Estimates, from a fitted model

As a reference point, KSnBiSe₄ has an ML-estimated thermal conductivity k of 0.84 W/(m K).
LuPIr₃ (No. 221) — ML-estimated heat conductivity: 5.5 W/mK
Bear in mind that Al5As4P has an ML-estimated thermal conductivity of 33 W/mK.
At room temperature the ML-estimated thermal conductivity of TiMnSb is approximately 5.5 W/(m K).
We study Na₂ZrO₃, whose ML-estimated thermal conductivity k is 3.20 W/(m K).
Exercise 4. Use the fact that the ML-estimated thermal conductivity k of NdPd₂Si₁.₉₇Ge₀.₀₃ is 21.3 W/(m K).
Reminder to self: ML-estimated thermal conductivity k of Ti₄N₂O₅ = 3.2 W/(m K).
Product: PdC
ML-estimated room-temperature thermal conductivity: 0.164 W/(cm K)
Ca₄BiB₃O₁₀ has an ML-estimated thermal conductivity of 0.417 W/(m K) at room temperature.
Working with Ag₃SbSi₇? Remember its ML-estimated total thermal conductivity is 3.78 W/(m K).
Subject: ScCr5S8 [F-43m] ML-estimated thermal conductivity
Hi, the value is 3.2 W/(m K).